Surrogate-model predictions

I41/amd YPO4(100) on I-42m Cu2CdGeTe4(110) was studied in ML-r2SCAN+rVV10, where its work of separation equals 0.5 J/m².

Within ML-r2SCAN+rVV10, InSb (110) (F-43m) on Na2PtO2 (010) (Immm) is found to have a work of separation of 0.6 J/m².

ZrSi (111) (Cmcm) on RbHoO2 (10-14) (R-3m) was studied in ML-r2SCAN+rVV10 (remark: this method failed a lab check: work of separation), where its work of separation equals 0.9 J/m².

Within ML-r2SCAN+rVV10, SmRh (111) (Pm-3m) on Ta (110) (Im-3m) is found to have a work of separation of 3.9 J/m².